compound & symmetry & functional & bulk elastic modulus [GPa] \\
\hline
KInSnCl$_{6}$ & P312 & ML-r²SCAN+rVV10 & 17.5 \\
TlEr$_{8}$Sr$_{7}$O$_{24}$ & Pbcn & ML-r²SCAN+U & 130 \\
Ag$_{6}$InSb & Pmm2 & ML-r2SCAN & 88 \\
RuV$_{3}$O$_{6}$ & C2/m & ML-r2SCAN & 212 \\
Ta$_{5}$Co$_{8}$Pd$_{12}$Au$_{15}$ & P4/mmm & ML-r2SCAN & 175 \\
ordered K$_{1.5}$Rb$_{1.5}$PaSe$_{4}$ & Immm & ML-r²SCAN+rVV10 & 26.8 \\
AgHg$_{2}$AlSe$_{4}$ & I$\bar{4}$2m & ML-r2SCAN & 53 \\
Tl$_{3}$SiGe$_{2}$Se$_{9}$ & P1 & ML-r2SCAN & 15.5 \\